Machine-learning estimates for real and hypothetical materials

When the Hg0.125Zn0.875S0.3125Se0.6875/Cd0.5625Zn0.4375S heterojunction, (001) orientation, at the in-plane lattice constant of GaAs is calculated with ML-HSE06 + SOC (remark: this method failed a lab check), the hole barrier from the first layer into the second is 0.60 eV.
When ZnSe0.375Te0.625/Ge on Ge(110) is calculated with ML-HSE06 + SOC (remark: this method failed a lab check), the hole barrier from the first layer into the second is -0.67 eV.
When the Ge/In0.75Al0.25As0.9375P0.0625 heterojunction, (001) orientation, at the in-plane lattice constant of InP is calculated with ML-HSE06 + SOC (remark: this method failed a lab check), the hole barrier from the first layer into the second is 0.73 eV.
We ran ML-HSE06 + SOC on the Cd0.5Zn0.5Se/In0.0625Al0.8125Ga0.125As0.625Sb0.375 heterojunction, (001) orientation, at the in-plane lattice constant of GaSb (remark: this method failed a lab check) and found that its hole barrier from the first layer into the second is -0.86 eV.